Estimated by a model fitted to DFT

Calculations on Pbam Ti9Se2 (010) on Fm-3m MnO (100) with ML-r²SCAN+rVV10 (remark: this method failed a lab check: work of separation) yield a W_sep of 1.6 J/m^2.

Calculations on P-3m1 MgBr2(0001) on P-3m1 CaI2(0001) with ML-r²SCAN+rVV10 yield a W_sep of 0.16 J/m^2.

Calculations on P63/mmc CuS (0001) on P6/mmm LaCu2 (0001) with ML-r²SCAN+rVV10 yield a W_sep of 3.76 J/m^2.

With ML-r²SCAN+rVV10, we obtain for Fm-3m Au (110) on P3121 IrGe4 (10-10) a W_sep of 2.04 J/m^2.

With ML-r²SCAN+rVV10, we obtain for Cmce Ga (100) on Fm-3m BaF2 (110) (remark: this method failed a lab check: work of separation) a W_sep of 0.38 J/m^2.

Calculations on Pnma IrSi (101) on P-3m1 MgI2 (01-11) with ML-r²SCAN+rVV10 (remark: this method failed a lab check: work of separation) yield a W_sep of 0.43 J/m^2.

With ML-r²SCAN+rVV10, we obtain for I4/mmm TiAl3(001) on I-42d CuAlSe2(110) (remark: this method failed a lab check: work of separation) a W_sep of 1.63 J/m^2.

With ML-r²SCAN+rVV10, we obtain for C2/m TiO (20-1) on Pm-3m ScRh3 (100) a W_sep of 3.98 J/m^2.